Learned estimates of DFT results for known or invented materials (not simulated directly)

ML-DFT (r2SCAN) run on AuSnTe (C2/m) finished: plasma frequency ωp = 4.34 eV